Surrogate-model predictions

crystal & space group & system & method & result \\
\hline
β-Ga2O3 & - & Sn on the Ga site paired with a Ga_i interstitial & ML-HSE06 & binding energy with pair and constituents neutral -0.23 eV \\
monoclinic HfO2 & P21/c & In_Hf-La_Hf complex & ML-estimated HSE06 & binding energy evaluated at mid-gap -0.06 eV \\
bixbyite indium(III) oxide & - & Sn-on-In substitution neighboring vanadium in an interstitial position & estimated DFT-HSE06 & binding energy (positive if they attract) (between neutral defects) -0.28 eV \\
wurtzite BeO & - & Ge on Be's site next to a vacancy of O & ML-estimated HSE06 & reaction energy gain for Ge_Be(0) + v_O(0) → Ge_Be–v_O(0) 2.61 eV \\
germanium & - & Mg replacing a Ge atom paired with Sn in place of one Ge atom & estimated HSE06 & charge-neutral pair binding energy -0.1 eV \\
zircon, ZrSiO4 & - & S on O's site next to Sb on Si's site & ML-predicted HSE06 & binding energy when E_F lies at the valence band's top -1.05 eV \\
zinc-blende SiGe & - & Sb_Ge-W_Si complex, an ordered alloy & estimated HSE06 & binding energy (Fermi level at mid-gap) 0.23 eV \\
tetragonal SrTiO3 & - & complex of Cd occupying one Sr site and an interstitial Na atom at nearest-neighbour separation & surrogate HSE06 & energy gain upon Cd_Sr(0) + Na_i(+1) → Cd_Sr–Na_i(+1) 0.17 eV \\